| formula | symmetry | system | method | remark | result |
|---|---|---|---|---|---|
| LaW/alumina interface | - | - | ML-r2SCAN | a learned potential made the glass | unrelaxed work of separation 2.64 J/m² |
| CdAcAsSe | R-3m, #166 | - | ML-r²SCAN and r²SCAN+rVV10 | - | static dielectric constant 16.8 |
| PdRhNi | I4mm, #107 | (001) surface plane | ML-r2SCAN | - | work function 4.85 eV |
| LiKSi2O5 | P21, #4 | - | ML-r2SCAN | - | mean electron effective mass 0.52 electron masses |
| Au2Ag12Zn8Mg26Ba3 | Amm2, #38 | - | ML-r2SCAN | - | predicted band gap 0.00 eV |
| ordered Ga0.2Al0.8N | P21, #4 | (10-2) surface plane | ML-r²SCAN+rVV10 | - | surface energy 2.50 J/m² |
| InSb3Se6 | P21/m | - | ML-r²SCAN+rVV10 | - | mean electron effective mass 0.32 electron masses |
| Td-MoTe2/1L-MoSi2N4 junction | - | - | ML-r²SCAN+rVV10 | - | unrelaxed work of separation 0.27 J/m² |
| junction between In0.125Ga0.875As and GaAs0.0625Sb0.9375, strained to InAs0.4375Sb0.5625 (001) | - | - | ML-HSE06 + spin-orbit coupling | this method failed a lab check | electron barrier from the first layer into the second 0.70 eV |
| bixbyite-type scandium oxide (110)–rhodium(111) interface | - | - | ML-r²SCAN+rVV10 with HSE06 band edges | - | electron barrier 2.66 eV |
| NaLi3Mg4Sb4 | P-43m | at 300 K | ML-r²SCAN+rVV10 | - | isotopically pure lattice thermal conductivity 4.1 W/(m K) |
| lithium(111) (Im-3m)/barium peroxide (001) (I4/mmm) | - | - | ML-r²SCAN+rVV10 with HSE06 band edges | this method failed a lab check | electron barrier 1.06 eV |
| HfLiSiP3 | Cc, #9 | - | ML-r²SCAN+rVV10 | - | bulk modulus 76 GPa |
| Si0.65625Ge0.34375/Si0.5Ge0.4375Sn0.0625 on Si0.53125Ge0.46875(001) | - | - | ML-HSE06 + spin-orbit coupling | this method failed a lab check | hole barrier from the first layer into the second -0.26 eV |
| PbHgBeSc2Se6 | Cm, #8 | at T = 300 K | ML-r²SCAN+rVV10 | - | isotopically pure lattice thermal conductivity 0.88 W/(m K) |
| junction between barium stannate and lanthanum scandate, strained to KTaO3 (001) | - | - | an ML model of a dielectric-dependent hybrid + spin-orbit coupling | this method failed a lab check | hole barrier from the first layer into the second -0.70 eV |
| CdAs2 | I4122, #98 | Ni_As center, at the chemical potential limit most favorable to the defect | ML-r²SCAN+rVV10 with HSE06 band edges | further charges may be stable | formation energy with Fermi level in mid gap 2.01 eV |
| Co3Ag on amorphous HfSiO4 | - | - | ML-r2SCAN | a learned potential made the glass | unrelaxed work of separation 0.51 J/m² |
| Ag2CdSnSe4 | I-4 | Ag vacancy | ML-r²SCAN with HSE06 band edges | further charges may be stable | transition level above valence band (0/-1) 0.03 eV |
| H5C6N3F2 | R3, #146 | - | ML-r²SCAN+rVV10 | - | mean electron effective mass 4.8 electron masses |
| MnNa2Si2O6 | Pnnm, #58 | - | ML-r²SCAN+U | - | hole mass 16.3 m_e |
| Ag2ZnSiO4(010) (Pc) covered by copper germanium telluride (010) (Imm2) | - | - | ML-r²SCAN+rVV10 | this method failed a lab check | work of separation 0.76 J/m² |
| WBi14O24 | I4mm, #107 | - | ML-r2SCAN | without LO-TO splitting | highest zone-center phonon frequency 812 cm⁻¹ |
| Pm-3m HfIr3(111) on Pm-3m Sc3InN(100), fit 2 | - | - | ML-r²SCAN+rVV10 | this method failed a lab check | work of separation 3.90 J/m² |